Pt₄Rb₇KCl₂₄ (space group I4̄) by ML-r2SCAN+rVV10 → vibrational free energy (1000 K) -442 meV/atom
Co₆Zn₃Ti₅La₄Si (space group P6₃/mcm) by ML-r²SCAN → vibrational free energy (1000 K) -406 meV/atom
Li₂O₅Cr (space group I4₁/amd) by ML-r2SCAN+U → vibrational free energy (1000 K) -208 meV/atom
Zr5TaC6 (space group C2/c) by ML-r²SCAN → vibrational free energy (1000 K) -193 meV/atom
GaPrSr₂O₅ (space group Imma) by ML-r²SCAN → vibrational free energy (1000 K) -290 meV/atom
Ba2TaNb3O12 (space group P21) by ML-r²SCAN → vibrational free energy (1000 K) -243 meV/atom
Zr₂B (space group I4/mcm) by ML-r²SCAN → vibrational free energy (1000 K) -303 meV/atom
FeCe₂O₅ (space group C2/m) by ML-r2SCAN+U → vibrational free energy (1000 K) -264 meV/atom
C₈H₄CuN₄CaO₄ (space group P4₂/mmc) by ML-r2SCAN+rVV10 → vibrational free energy (1000 K) -32 meV/atom
MoYO₄ (space group I4₁/a) by ML-r2SCAN+U → vibrational free energy (1000 K) -218 meV/atom
MnSr₃Sb₂O₉ (space group C2/c) by ML-r2SCAN+U → vibrational free energy (1000 K) -263 meV/atom
Ga2TeS4 (space group I4/m) by ML-r²SCAN → vibrational free energy (1000 K) -358 meV/atom
ZnSc2Se4 (space group Fd-3m) by ML-r2SCAN+rVV10 → vibrational free energy (1000 K) -403 meV/atom
Ni₅Ru (space group Cmmm) by ML-r²SCAN → vibrational free energy (1000 K) -332 meV/atom
C₄H₄ClN₂NaO₃ (space group C2/c) by ML-r2SCAN+rVV10 → vibrational free energy (1000 K) -33 meV/atom
AgGeF₃ (space group Pnma) by ML-r²SCAN → vibrational free energy (1000 K) -410 meV/atom
Mg₂MoO₇Se (space group P2₁) by ML-r²SCAN → vibrational free energy (1000 K) -210 meV/atom
Al₂Sr₃N₄ (space group C2/c) by ML-r²SCAN → vibrational free energy (1000 K) -238 meV/atom
LiGaSiO4 (space group Pnma) by ML-r²SCAN → vibrational free energy (1000 K) -144 meV/atom
Ti₂ThO₆ (space group C2/c) by ML-r²SCAN → vibrational free energy (1000 K) -208 meV/atom
Ca₅SeO₄ (space group C2/m) by ML-r²SCAN → vibrational free energy (1000 K) -275 meV/atom
Dy₃Si₃O₁₀F (space group P2₁/c) by ML-r²SCAN → vibrational free energy (1000 K) -179 meV/atom
Mg₄Pt₄Sr₃ (space group Immm) by ML-r²SCAN → vibrational free energy (1000 K) -459 meV/atom
CoFe₂GaYC (space group Pnma) by ML-r²SCAN → vibrational free energy (1000 K) -307 meV/atom
Al₂RbCsGeO₆ (space group P1) by ML-r²SCAN → vibrational free energy (1000 K) -248 meV/atom
Li₄SiS₄ (space group Pnma) by ML-r²SCAN → vibrational free energy (1000 K) -272 meV/atom
Ac2C2O7 (space group Pnma) by ML-r²SCAN → vibrational free energy (1000 K) -193 meV/atom
CaAg2Sn2 (space group I4/mmm) by ML-r²SCAN → vibrational free energy (1000 K) -529 meV/atom
GaAl₃La₃S₉O (space group R3̄) by ML-r²SCAN → vibrational free energy (1000 K) -329 meV/atom
Sr6Ta5Zn2GaO21 (space group P-3m1) by ML-r²SCAN → vibrational free energy (1000 K) -270 meV/atom
Lu2S3 (space group Cmc21) by ML-r2SCAN+rVV10 → vibrational free energy (1000 K) -376 meV/atom
AlBe₂O₂N (space group P3m1) by ML-r²SCAN → vibrational free energy (1000 K) -54 meV/atom